Estimated by a model fitted to DFT

compound  symmetry  case  theory  result
ferroelectric orthorhombic hafnium(IV) oxide  -  defect pair of a niobium-on-hafnium substitution and a lithium-on-hafnium substitution  estimated HSE06  binding energy (positive if they attract) (Li_Hf(-3) + Nb_Hf(-2) → Li_Hf–Nb_Hf(-5)) -0.69 eV
3C-SiC  F-43m  Te on Si's site next to a vacancy of C  ML-HSE06  binding energy (positive if they attract) (between neutral defects) 2.85 eV